compound, functional, remark, E_v(film) - E_v(substrate) [eV]
Fm-3m NaCl(100) on Fm-3m CeO2(110), ML-r²SCAN+rVV10 with HSE06 band edges, -, -0.5
InAs(100) [F-43m] grown on Mg2NF(001) [I41/amd], ML-r²SCAN+rVV10 with HSE06 band edges, -, 1.5
Ca4As2O(103) [I4/mmm] grown on GaP(100) [F-43m], ML-r²SCAN+rVV10 with HSE06 band edges, -, 0.2
ZnPtF6(01-12) [R-3] grown on SiGe(110) [F-43m], ML-r²SCAN+rVV10 with HSE06 band edges, -, -3.1
I4/mmm Ca2ZnN2(001) on I23 Bi12SiO20(100), ML-r²SCAN+rVV10 with HSE06 band edges, -, 2.1
"Sb2Se3(100) [Pnma] grown on Ba2ZrO4(101) [I4/mmm], coincidence cell 3", ML-r²SCAN+rVV10 with HSE06 band edges, -, 1.2
MgO2H2(0001) [P-3m1] grown on BaS3(001) [P-421m], ML-r²SCAN+rVV10 with HSE06 band edges, -, 0.7
LiCl(100) [Fm-3m] grown on Gd2O3(110) [Ia-3], ML-r²SCAN+rVV10 with HSE06 band edges, 4f levels left out, -0.6
KI(100) [Fm-3m] grown on LiAlGe(110) [F-43m], ML-r²SCAN+rVV10 with HSE06 band edges, -, -3.3
KAs(001) [P212121] grown on KErS2(0001) [R-3m], ML-r²SCAN+rVV10 with HSE06 band edges, 4f levels left out, 2.1
"BaGeO3(001) [P212121] grown on Si(100) [Fd-3m], coincidence cell 2", ML-r²SCAN+rVV10 with HSE06 band edges, -, -4.2
YI3(0001) [R-3] grown on CaSb2O6(10-12) [P-31m], ML-r²SCAN+rVV10 with HSE06 band edges, -, 1.8